According to ML-r2SCAN meta-GGA, cubic La3YInGa3O12 [Ia-3d, #230] has a mean lattice thermal conductivity with one isotope of each element at 300 K by the Boltzmann equation in r2SCAN of 6.0 W/(m K).
According to ML-r2SCAN+rVV10, monoclinic AgCuHgGeS4 [Pc, #7] (temperature: 300) has a mean lattice thermal conductivity with one isotope of each element at 300 K by the Boltzmann equation in r2SCAN of 0.60 W/(m K).